Please note that all values here are machine-learned estimates of the indicated method's results, not actual calculations or measurements. Some random noise has been added.

Estimated r²SCAN dopant segregation energy (best interface site relative to the semiconductor interior, negative if the interface is preferred) for a single nitrogen atom replacing Si where CoSi2 meets Si(111) (remark: an idealized interface): -0.5 eV.
Using estimated r²SCAN, we find that the relaxed separation work (lower of the values for leaving the impurity on the film or on the substrate) for Tl(0001) bonded to TaN-terminated Ta2N(11-21) (ε-Fe2N type) with a sheet density of 8.8e14 carbon atoms per cm² in between (remark: not checked against measurements) is about 1.1 J/m^2.
Estimated r²SCAN puts the segregation energy (minimum dopant energy over interface sites minus its energy within the semiconductor) for sulfur substituting for Si placed at the HfN0.52O1.22-on-SiGe(100) interface (remark: an idealized interface; a learned potential made the glass) at about -1.73 eV.
Property: binding energy of the complex (isolated defects minus complex) for neutral defects; system: the Pd–B complex (Pd_i–B_i) in θ-aluminum oxide; estimated HSE06 value: 2.7 eV.
For the work of separation of W(110)/B-terminated Mo2B(001) (CuAl2 type) with 8.2 atoms/nm² of hydrogen between film and substrate (remark: this method has passed no lab check, and failed one on pairs that react), estimated r2SCAN+rVV10 yields 4.16 J/m^2.
The entry for sodium replacing nitrogen complexed with hafnium replacing silicon in sinoite (disilicon dinitride oxide) records the estimated HSE06 binding energy Eb for neutral defects (positive means attraction) as 1.1 eV.
The estimated r²SCAN prediction for the film-substrate work of separation (including relaxation, with the impurity remaining on the surface where it is more stable) of the TiN(001)/Hf-terminated SrHfO3(101) (orthorhombic perovskite type) boundary decorated with chlorine at a dose of 1.1e15 cm^-2 (remark: not checked against measurements) is 0.3 J/m^2.
For niobium at an interstitial site at the interface of Ta2Co (relaxed from COD 1524529) on Si(100) (remark: an idealized interface), the interfacial dopant segregation energy at the estimated r²SCAN level of theory is about -1.9 eV.
As for a single phosphorus atom replacing Ge in the interfacial region of HfO2/Ge(100) (remark: an idealized interface; a learned potential made the glass), the interfacial segregation energy (energy at the preferred interface site, taking the semiconductor interior as zero) with estimated r²SCAN comes out at -1.36 eV.
For In on Ge's site next to Mn on Si's site in zinc-blende SiGe (F-43m, an ordered alloy), estimated HSE06 gives the complex binding energy (neutral pair from neutral constituents, isolated defects minus complex) as 0.4 eV.
